Surrogate-model predictions

* cubic YP(100)/cubic BaSnO3(110) interface: surrogate r²SCAN+rVV10 (remark: this method failed a lab check: work of separation) separation work 1.38 J m-2
* Pm-3m HoHg(111) on Fm-3m LaN(100): surrogate r²SCAN+rVV10 (remark: this method failed a lab check: work of separation) separation work 1.63 J m-2
* Fm-3m PtIn2(111) on Pnma Sb2S3(100): surrogate r²SCAN+rVV10 (remark: this method failed a lab check: work of separation) separation work 0.46 J m-2
* trigonal Ge2As2Te5(0001)/cubic Cs2PtCl6(111) interface: surrogate r²SCAN+rVV10 separation work 0.24 J m-2
* cubic Ti2C(100)/cubic PbS(100) interface: surrogate r²SCAN+rVV10 (remark: this method failed a lab check: work of separation) separation work 2.61 J m-2
* hexagonal Be(10-11)/monoclinic NbTe2(10-1) interface: surrogate r²SCAN+rVV10 separation work 0.8 J m-2
* Al(001)/Al-terminated Ti3AlC2(0001) interface: surrogate r²SCAN+rVV10 (remark: this method has passed no lab check, and failed one on pairs that react) ideal work of separation (W_sep) 2.26 J m-2
* tetragonal Sn(101)/orthorhombic MgTe2O5(110) interface: surrogate r²SCAN+rVV10 (remark: this method failed a lab check: work of separation) separation work 0.49 J m-2
* Y(0001)/NbN(110) interface: surrogate r²SCAN+rVV10 (remark: this method has passed no lab check, and failed one on pairs that react) ideal work of separation (W_sep) 3.86 J m-2
* cubic AuZn(100)/hexagonal PtSb(10-10) interface: surrogate r²SCAN+rVV10 separation work 1.69 J m-2
* Fm-3m Pt(110) on P-421c Pd4S(100): surrogate r²SCAN+rVV10 separation work 3.6 J m-2
* W5Si3-type V5Si3(110)/cubic MgAu(111) interface: surrogate r²SCAN+rVV10 separation work 2.72 J m-2
* Al(001) on SiC(10−10) (4H structure): surrogate r²SCAN+rVV10 (remark: this method failed its lab check) ideal work of separation (W_sep) 2.95 J m-2
* orthorhombic K2PtS2(001)/orthorhombic Sb2Se3(101) interface: surrogate r²SCAN+rVV10 separation work 0.26 J m-2
* monoclinic NbAs2(20-1)/orthorhombic CaH2(100) interface: surrogate r²SCAN+rVV10 (remark: this method failed a lab check: work of separation) separation work 1.51 J m-2
* bct In(001)/B35 CoSn(10-10) interface: surrogate r²SCAN+rVV10 separation work 2.05 J m-2